Hf25Mn12Al8Ni3Pt2 (P4/mmm)
functional: ML-r2SCAN
phonon-limited resistivity at 300 K: 72 μΩ cm

Yb7Y8Ag6Ge9 (I4/mmm)
functional: ML-PBEsol
phonon-limited resistivity at 300 K: 77 μΩ cm

In4GaAl7 (P3m1)
functional: ML-r2SCAN
phonon-limited resistivity at 300 K: 8.1 μΩ cm

Cu14SiNi (Pmmm)
functional: ML-r2SCAN
phonon-limited resistivity at 300 K: 4.9 μΩ cm